At the ML-r²SCAN level, BaNiAu (P21/c) shows an αs (opaque sample) of 48.2 %. At the ML-r2SCAN+rVV10 level, LiAgUSe3 (Cmcm, no. 63) shows an effective hole mass along the crystallographic c axis of 2.57 m₀. At the ML-r²SCAN level, Mn2Ni3Ga (Cmmm, no. 65) shows an imaginary part of the interband dielectric function at 0.5 eV of 36.3. At the ML-r2SCAN+rVV10 and r2SCAN level, Rb2UO2I4 (P2_1/c, no. 14) shows a total integrated IR intensity of 1783 km/mol.